Approximate values from a learned model:

ZnBe13 [Fm-3c] by ML-DFT-r2SCAN -> stiffness coefficient c44 109.6 GPa
Cu2 Hf1 Ti3 [P4mm] by ML-DFT-r2SCAN -> stiffness coefficient c44 81.0 GPa
Cu1 F6 Mg1 Mn1 [P312] by ML-r2SCAN+U -> stiffness coefficient c44 42.5 GPa
Ga2 Ge12 Lu1 Ni2 Zn4 [P3] by ML-DFT-r2SCAN -> stiffness coefficient c44 41.0 GPa
B2 Gd1 Ru3 [P6/mmm] by ML-DFT-r2SCAN -> stiffness coefficient c44 114.9 GPa
Ca1 Co1 Ge2 Pt1 [Imm2] by ML-DFT-r2SCAN -> stiffness coefficient c44 49.7 GPa
Os3 S2 Sb2 [C2/m] by ML-DFT-r2SCAN -> stiffness coefficient c44 76.0 GPa
Ag1 Co3 Ni6 Si2 Y1 [P3m1] by ML-DFT-r2SCAN -> stiffness coefficient c44 45.7 GPa
Co3 Dy1 Hf2 [P4/mmm] by ML-DFT-r2SCAN -> stiffness coefficient c44 68.7 GPa
La2Ni3RhP4 [P-4m2] by ML-DFT-r2SCAN -> stiffness coefficient c44 91.1 GPa
Be1 F6 Sn1 [C2/m] by ML-DFT-r2SCAN -> stiffness coefficient c44 27.6 GPa
Al4 C3 N1 V8 [P-3m1] by ML-DFT-r2SCAN -> stiffness coefficient c44 151.6 GPa
Ba6 Pd1 Pt1 [P-31c] by ML-DFT-r2SCAN -> stiffness coefficient c44 6.9 GPa
Cu1 Er2 In1 [P4/mmm] by ML-DFT-r2SCAN -> stiffness coefficient c44 46.6 GPa
Ta1 W1 Zr1 [Imma] by ML-DFT-r2SCAN -> stiffness coefficient c44 63.9 GPa
Au5 Rh3 [R-3m] by ML-DFT-r2SCAN -> stiffness coefficient c44 40.1 GPa